C14H8N4S2 (P21/c) by ML-r2SCAN+rVV10 and HSE06 -> electronic dielectric constant 3.53
Cs3Li2ScBr2F6 (P-3m1) by ML-DFT (r2SCAN) -> electronic dielectric constant 2.50